Approximate values from a learned model for possibly hypothetical materials (not calculations):

When a film of cubic MgSe2(110) on cubic GaAs(110) is calculated with ML-r2SCAN+rVV10 with HSE06 band edges, the valence offset (film less substrate) is -0.90 eV.
We ran ML-r2SCAN+rVV10 with HSE06 band edges on Fm-3m Rb2O(111) on Fd-3m Ge(100) and found that its valence offset (film less substrate) is -0.79 eV.
When a film of trigonal CuScS2(11-20) on tetragonal Ca4Bi2O(001) is calculated with ML-r2SCAN+rVV10 with HSE06 band edges, the valence offset (film less substrate) is -1.51 eV.
When a film of rhombohedral LiNbO3(11-20) on cubic CaF2(110) is calculated with ML-r2SCAN+rVV10 with HSE06 band edges, the valence offset (film less substrate) is 1.82 eV.